Ti₀.₇₇Mo₀.₁₁B₀.₁₂ glass by ML-DFT (r2SCAN) (remark: a learned potential made the glass) => formation energy E_f -0.02 eV atom⁻¹
Lu2CuO4 (space group Cmce), (311) surface, from the bulk band edges by ML-DFT (r2SCAN) => valence band maximum below the vacuum level 5.62 eV